Rough figures, taken from calculations and perturbed at random.

With exchange and correlation described by approximate r²SCAN, the migration energy in the (0 0 1) plane for interstitial B diffusion in hcp cobalt metal is 0.61 eV.
Our approximate r²SCAN estimate of the migration energy in the (1 0 0) plane for Ag migration by the interstitial mechanism in HfO2 (P21/c, monoclinic, charge +2, unpaired electrons: 1) is about 3.26 eV.
[approximate r²SCAN] The migration barrier height along [0 0 1] for interstitial Ta diffusion in α-quartz germanium(IV) oxide (2+ charge state, unpaired electrons: 1) (remark: In r2SCAN a form with the displaced host atom further from the guest, or the host further rearranged, lies up to 0.3 eV below the lowest compact form) is 0.79 eV.
For the migration energy in the (1 0 0) plane for interstitial P diffusion in monoclinic hafnium(IV) oxide (1- charge state), the approximate HSE06 value is about 1.79 eV.
Here the migration energy in the (0 0 1) plane for interstitial Sn diffusion in wurtzite aluminium nitride (4+ charge state) (remark: r2SCAN's barrier changed by -0.40 eV from the smaller supercell to the larger, so it may not be converged in the cell's size; In r2SCAN a form with the displaced host atom further from the guest, or the host further rearranged, lies up to 0.5 eV below the lowest compact form) is given by approximate HSE06 as 2.96 eV.
Within approximate r²SCAN, the 3D migration energy barrier Em for the Ta–vacancy pair moving on the Ti sublattice in rock-salt titanium(III) nitride comes to about 4.97 eV.
As for interstitial La diffusion in 4H-carborundum (3+ charge state), the migration energy in the (0 0 1) plane with approximate r²SCAN comes out at about 2.89 eV.
